## BeO(101̄0) [P6₃mc]/WSe₂(0001) [P6₃/mmc] heterojunction
ML-r²SCAN+rVV10 with HSE06 band edges results
ΔEv (BeO relative to WSe₂): -3.39 eV

## CdSe(110) [F4̄3m]/HfS₃(001) [P2₁/m] heterojunction, lattice match 2
ML-r²SCAN+rVV10 with HSE06 band edges results
ΔEv (CdSe relative to HfS₃): 0.58 eV

## KI(100) [Fm3̄m]/GaAs(111)A [F4̄3m] heterojunction, lattice match 2
ML-r²SCAN+rVV10 with HSE06 band edges results
ΔEv (KI relative to GaAs): -2.06 eV

## Fddd BaAu2P4(001) on Amm2 KNbO3(010)
ML-r²SCAN+rVV10 with HSE06 band edges results
ΔEv (BaAu₂P₄ relative to KNbO₃): 3.06 eV

## CuCrO₂(11̄02) [R3̄m]/BaSrTi₂O₆(110) [I4mm] [perovskite (100)] heterojunction
ML-r²SCAN+rVV10 with HSE06 band edges results
ΔEv (CuCrO₂ relative to BaSrTi₂O₆): 1.81 eV

## RbLaS₂(101̄1) [R3̄m]/Ge(110) [Fd3̄m] heterojunction
ML-r²SCAN+rVV10 with HSE06 band edges results
ΔEv (RbLaS₂ relative to Ge): -2.32 eV

## R-3m RbLaO2(10-14) on I-42m Cu2CdGeSe4(001)
ML-r²SCAN+rVV10 with HSE06 band edges results
ΔEv (RbLaO₂ relative to Cu₂CdGeSe₄): -1.28 eV

## Bi₂Te₂Se(0001) [R3̄m]/KLuS₂(101̄4) [R3̄m] heterojunction
ML-r²SCAN+rVV10 with HSE06 band edges results
ΔEv (Bi₂Te₂Se relative to KLuS₂): 0.10 eV